These calculated values have been blurred a little, so none is exact

[approximate HSE06] Ge (Fd-3m), interstitial tin diffusion, diamond-cubic, charge 0 (remark: The lowest form's or the saddle's largest moves, in the smaller cell and then in HSE06, add up to over 0.8 Å, so HSE06's value is less sure): migration barrier (in all three dimensions) = 1.07 eV
[approximate HSE06] molybdenite (MoS2) (P63/mmc), Nb on Mo's site next to O on S's site: binding energy at E_F = the valence band's top = 0.25 eV
[approximate r2SCAN] AlAs (F-43m), Ga_Al bound to a nearest-neighbour Al vacancy, q = -3, zinc-blende: rate-limiting migration barrier (in all three dimensions) = 1.78 eV
[approximate r2SCAN] fcc Al, Zn on the Al site paired with a Al vacancy: migration energy (in all three dimensions) = 0.8 eV
[approximate HSE06] monoclinic HfO2, lanthanum replacing a hafnium atom paired with a silicon atom occupying a hafnium site: reaction energy gain for La_Hf(0) + Si_Hf(0) → La_Hf–Si_Hf(0) = 1.31 eV
[approximate HSE06] monoclinic ZrO2, one Al atom in place of a host Zr atom directly beside Ca substituting for Zr (remark: the host may rearrange around Al_Zr–Ca_Zr(0); the host may rearrange around Ca_Zr(0)): pair binding energy at total charge 0 = 1.14 eV
[approximate HSE06] β-Ga2O3, Mg-on-Ga substitution immediately neighbouring Be at a site normally held by Ga (remark: the host may rearrange around Be_Ga–Mg_Ga(+1)): +1/0 ionization level above the VBM = 0.6 eV
[approximate HSE06] HfZrO4 (Pc), nearest-neighbour configuration of Ti on the Hf sublattice and La on the Hf sublattice, an ordered alloy (remark: the host may rearrange around La_Hf–Ti_Hf(+1); the host may rearrange around La_Hf–Ti_Hf(+2)): transition level above valence band (+2/+1) = 0.89 eV
[approximate HSE06] 4H-SiC, complex of arsenic at a silicon site and substitutional titanium on the silicon sublattice: binding energy (positive if they attract) (As_Si(+1) + Ti_Si(0) → As_Si–Ti_Si(+1)) = -0.28 eV
[approximate HSE06] zircon (ZrSiO4), P on Si's site next to a vacancy of Si (remark: P_Si–v_Si(+1) can rearrange into a lower defect; the host may rearrange around P_Si–v_Si(+1); P_Si–v_Si can rearrange into a lower defect; v_Si(0) can rearrange into a lower defect; the host may rearrange around v_Si(0); v_Si can rearrange into a lower defect): binding energy (attraction positive) for P_Si(+1) + v_Si(0) → P_Si–v_Si(+1) = 0.14 eV
[approximate HSE06] TiO2, Pt_int^+2, rutile: rate-limiting migration barrier (along [0 0 1]) = 1.37 eV
[approximate HSE06] quartz (SiO2) (P3221), nearest-neighbour pair of As substituting for Si and one Mg atom in place of a host Si atom (remark: the host may rearrange around As_Si–Mg_Si(+1); the host may rearrange around Mg_Si(0)): complex binding energy, As_Si(+1) + Mg_Si(0) → As_Si–Mg_Si(+1) = 1.02 eV
[approximate HSE06] tetragonal rutile SnO2, F replacing an O atom paired with an In atom occupying a Sn site: complex binding energy, F_O(+1) + In_Sn(0) → F_O–In_Sn(+1) = 0.42 eV
[approximate HSE06] wurtzite GaN (P63mc), sulfur replacing a nitrogen atom paired with a missing gallium atom (remark: S_N–v_Ga can rearrange into a lower defect): binding energy associated with S_N(+1) + v_Ga(-3) → S_N–v_Ga(-2) = 3.14 eV
[approximate HSE06] hexagonal La2O3 (P-3m1), Hf at a site normally held by La paired with Ge occupying one La site at nearest-neighbour distance (remark: the host may rearrange around Ge_La–Hf_La(0); the host may rearrange around Ge_La–Hf_La(-2)): E(0/-2) − E_VBM = 4.22 eV
[approximate HSE06] β-Si3N4, V_N-H_i complex: energy released by the reaction v_N(-1) + H_i(-1) → v_N–H_i(-2) = 0.96 eV